Properties predicted by machine learning for materials that may not exist

According to ML-r²SCAN, the (0001) surface of FrLi2YNb2O8 (P-3m1) has a valence band maximum below the vacuum level of 6.32 eV.
At the ML-r²SCAN+D4 level, Er2CaI2Br4 (10-12) (P63/mmc, #194) (remark: 4f levels left out) shows a valence band maximum below the vacuum level of 3.83 eV.
At the ML-r²SCAN+U level, NpBi2O6 (011) (Pnnm, #58) shows a valence band maximum below the vacuum level of 5.75 eV.
At the ML-r²SCAN+rVV10 level, Al4ZnAs4S (10-14) (R3m, #160) shows a valence band maximum below the vacuum level of 5.57 eV.
According to ML-r²SCAN, Cs2ZnOsC6N6 (331) (Fm-3m, #225) has a valence band maximum below the vacuum level of 5.92 eV.
According to ML-r²SCAN+rVV10, the (10-12) surface of Sr2Mn2CdFe2Xe2F22 (P63mc) has a valence band maximum below the vacuum level of 7.23 eV.
At the ML-r²SCAN+rVV10 level, the (100) surface of GaI3Cl6 (C2/c) shows a valence band maximum below the vacuum level of 6.83 eV.
According to ML-r²SCAN+rVV10, BeSr2P2 (010) (Ibam, #72) has a valence band maximum below the vacuum level of 2.85 eV.
At the ML-r²SCAN level, the (01-12) surface of Pb4LuSb3O13 (R-3m) shows a valence band maximum below the vacuum level of 5.39 eV.
According to ML-r²SCAN, Zr2O6C (31-1) (C2/m, #12) has a valence band maximum below the vacuum level of 7.01 eV.
At the ML-r²SCAN+U level, Co2TlNa3O6 (10-1) (C2/m, #12) shows a valence band maximum below the vacuum level of 4.58 eV.
At the ML-r²SCAN level, Sn2Rb2O3 (100) (P42/nnm, #134) shows a valence band maximum below the vacuum level of 3.03 eV.
According to ML-r²SCAN+rVV10, the (0001) surface of Sr3(SbO4)2 (R-3m) has a valence band maximum below the vacuum level of 4.79 eV.
At the ML-r²SCAN level, the (10-1) surface of Ba3InB2O9 (P1) shows a valence band maximum below the vacuum level of 4.78 eV.
According to ML-r²SCAN, the (111) surface of ScGa3O6 (Ia-3) has a valence band maximum below the vacuum level of 6.87 eV.
At the ML-r²SCAN level, the (0001) surface of Bi2Sn3Se6 (R-3m) shows a valence band maximum below the vacuum level of 5.51 eV.
According to ML-r²SCAN, Ba2H3Br (10-11) (P-3m1, #164) has a valence band maximum below the vacuum level of 4.29 eV.
At the ML-r²SCAN level, the (11-1) surface of MgSc4Al6O16 (P2/c) shows a valence band maximum below the vacuum level of 6.61 eV.
According to ML-r²SCAN, V3Na2O8 (101) (P4bm, #100) has a valence band maximum below the vacuum level of 5.13 eV.
At the ML-r²SCAN level, Mg4AsCl5 (11-1) (P21, #4) shows a valence band maximum below the vacuum level of 5.53 eV.
At the ML-r²SCAN level, the (010) surface of Bi6MnS12 (P-1) shows a valence band maximum below the vacuum level of 5.17 eV.
At the ML-r²SCAN level, C10H14CoN8O2 (112) (P-1, #2) shows a valence band maximum below the vacuum level of 5.17 eV.
At the ML-PBEsol level, CdMgSrP2 (102) (P21/c, #14) shows a valence band maximum below the vacuum level of 3.90 eV.
At the ML-r²SCAN level, ReFeBaAgO6 (11-20) (P63mc, #186) shows a valence band maximum below the vacuum level of 4.46 eV.
At the ML-r²SCAN+rVV10 level, Mg2SrP2 (10-11) (P-3m1, #164) shows a valence band maximum below the vacuum level of 3.95 eV.
At the ML-r²SCAN level, the (31-2) surface of Ce2Ti2MnNiO10 (C2/m) shows a valence band maximum below the vacuum level of 5.06 eV.
According to ML-r²SCAN+rVV10, the (0001) surface of NaTaO3 (R-3) has a valence band maximum below the vacuum level of 5.45 eV.
At the ML-r²SCAN level, the (210) surface of Be2FeTe2S (P-4m2) shows a valence band maximum below the vacuum level of 5.20 eV.
At the ML-r²SCAN level, CrSiO5 (001) (Pnma, #62) shows a valence band maximum below the vacuum level of 8.46 eV.
According to ML-r²SCAN, SrN3Cl (10-3) (P21/m, #11) has a valence band maximum below the vacuum level of 6.18 eV.
At the ML-r²SCAN level, the (0001) surface of SrBiNpO6 (P-31c) shows a valence band maximum below the vacuum level of 5.13 eV.
At the ML-r²SCAN+rVV10 level, Ca2HBr2F (11-20) (R3m, #160) shows a valence band maximum below the vacuum level of 6.07 eV.